# Output of a DFT surrogate

At the ML-r2SCAN meta-GGA level, La and Nb on each other's sites in LaNbO4 (space group C2/c) (charge: 0) shows an antisite pair formation energy (nearby sites) of 3.08 eV.

At the ML-r²SCAN+rVV10 level, a single Te ↔ Se site swap in ordered ZnSe₀.₇₅Te₀.₂₅ (space group P6₃mc) (charge: 0) shows an antisite pair formation energy (nearby sites) of -0.04 eV.

At the ML-r2SCAN meta-GGA level, Al and Ta on each other's sites in Ta5Al9MoRh (space group I4/mmm) (charge: 0) shows an antisite pair formation energy (nearby sites) of 1.18 eV.

According to ML-r2SCAN meta-GGA, a single Ni ↔ Mn site swap in SnNiMn₂ (space group Imm2) (charge: 0) has an antisite pair formation energy (nearby sites) of 0.26 eV.